These calculated values have been blurred a little, so none is exact

1. monoclinic HfO2 (space group P2_1/c), substitutional Ca impurity at the Hf site next to the Li interstitial (Ca_Hf–Li_i): approximate hybrid DFT (HSE06) (remark: the host may rearrange around Ca_Hf–Li_i(+1)) (+/−) transition level above the valence band 0.98 eV